Surrogate-model predictions

cubic Ta(111) covered by cubic BaMoO3(110)
functional: ML-predicted r2SCAN+rVV10
work of separation: 2.87 J/m²

tetragonal ZnCN2(110) covered by hexagonal CoSn(20-21)
functional: ML-predicted r2SCAN+rVV10
remark: this method failed a lab check: work of separation
work of separation: 0.81 J/m²

P63/mmc Ti2GaN(10-11) on Fm-3m YSb(100)
functional: ML-predicted r2SCAN+rVV10
work of separation: 1.4 J/m²

Pt(001) on WSi-ended W5Si3(110)
functional: ML-predicted r2SCAN+rVV10
remark: this method has passed no lab check, and failed one on pairs that react
work of separation: 5.38 J/m²

rhombohedral PdCoO2(0001) covered by cubic YbHg(111)
functional: ML-predicted r2SCAN+rVV10
work of separation: 4.01 J/m²

R-3c LaCuO3(01-12) on P-4m2 AlInP2(100) [zincblende (110)]
functional: ML-predicted r2SCAN+rVV10
remark: this method failed a lab check: work of separation
work of separation: 3.7 J/m²

orthorhombic Sr2PdO3(001) covered by cubic NbIr3(110)
functional: ML-predicted r2SCAN+rVV10
remark: this method failed a lab check: work of separation
work of separation: 2.12 J/m²

tetragonal Ca4As2O(001) covered by rhombohedral Ga3PO7(11-20)
functional: ML-predicted r2SCAN+rVV10
work of separation: 2.5 J/m²

R-3m MoB2(10-11) on Pm-3m ScAl3(100)
functional: ML-predicted r2SCAN+rVV10
work of separation: 3.64 J/m²

Pm-3m CoAl(110) on Pm-3m YPd3(100)
functional: ML-predicted r2SCAN+rVV10
work of separation: 3.64 J/m²

cubic La(111) covered by cubic Ir(100)
functional: ML-predicted r2SCAN+rVV10
work of separation: 4.7 J/m²

rhombohedral AgInO2(01-12) covered by cubic Rh2P(110)
functional: ML-predicted r2SCAN+rVV10
remark: this method failed a lab check: work of separation
work of separation: 1.26 J/m²

rhombohedral ZnSnF6(01-12) covered by tetragonal Mo2B(101)
functional: ML-predicted r2SCAN+rVV10
remark: this method failed a lab check: work of separation
work of separation: 1.67 J/m²

cubic CuBr(110) covered by tetragonal RuO2(100)
functional: ML-predicted r2SCAN+rVV10
remark: this method failed a lab check: work of separation
work of separation: 0.67 J/m²

hexagonal Na3As(10-10) covered by monoclinic MgV2O6(001)
functional: ML-predicted r2SCAN+rVV10
work of separation: 0.6 J/m²

cubic ErMg(100) covered by cubic FeNi3(110)
functional: ML-predicted r2SCAN+rVV10
work of separation: 3.57 J/m²

tetragonal Mn2Au(110) covered by tetragonal Mo2B(101)
functional: ML-predicted r2SCAN+rVV10
work of separation: 3.47 J/m²

orthorhombic InGaN2(100) [wurtzite (11-20)] covered by hexagonal K3Sb(0001)
functional: ML-predicted r2SCAN+rVV10
work of separation: 0.72 J/m²

Ga(010) on GaN(10−10)
functional: ML-predicted r2SCAN+rVV10
remark: this method failed its lab check
work of separation: 1.97 J/m²

cubic Ba2MgWO6(100) covered by cubic LaMg(110)
functional: ML-predicted r2SCAN+rVV10
remark: this method failed a lab check: work of separation
work of separation: 1.68 J/m²

orthorhombic ZnGeN2(010) covered by orthorhombic WTe2(001)
functional: ML-predicted r2SCAN+rVV10
remark: this method failed a lab check: work of separation
work of separation: 0.36 J/m²

orthorhombic SiB3(010) covered by hexagonal Nb3Te4(10-10)
functional: ML-predicted r2SCAN+rVV10
remark: this method failed a lab check: work of separation
work of separation: 1.6 J/m²

orthorhombic GeAsSe(001) covered by tetragonal Hf2Si(101)
functional: ML-predicted r2SCAN+rVV10
remark: this method failed a lab check: work of separation
work of separation: 1.88 J/m²

I4/m Nb21S8(100) on P-62m Pd2Si(0001)
functional: ML-predicted r2SCAN+rVV10
work of separation: 3.05 J/m²